Output of a DFT surrogate (not first-principles results)

ML-r2SCAN run on Sn (I4_1/amd), dilute-limit Ti incorporation finished: impurity solution energy relative to its pure element = 0.63 eV
ML-r2SCAN run on Fe (Im-3m), dilute-limit I incorporation finished: impurity solution energy relative to its pure element = 2.71 eV